## NaNb4AgPo4Te4 in P-4m2, (113) surface
ML-r²SCAN+rVV10 results
ionization potential: 4.4 eV

## Sr2SeO5 in Pnma, (001) surface
ML-r²SCAN+rVV10 results
ionization potential: 4.6 eV

## RbInO2(001) surface in Pbca, no. 61
ML-DFT-r2SCAN results
ionization potential: 4.2 eV

## LiAlMo2O8 in P-1, (10-2) surface
ML-DFT-r2SCAN results
ionization potential: 8.0 eV

## CaS2O6(0001) surface in R3, no. 146
ML-DFT-r2SCAN results
ionization potential: 7.4 eV

## SnSiTe3(101) surface in C2, no. 5
ML-DFT-r2SCAN results
ionization potential: 5.1 eV

## La2Te2S(100) surface in Pnma, no. 62
ML-r²SCAN+rVV10 results
ionization potential: 5.5 eV

## ZrSi2O6(311) surface in Pbcn, no. 60
ML-r²SCAN+rVV10 results
ionization potential: 7.4 eV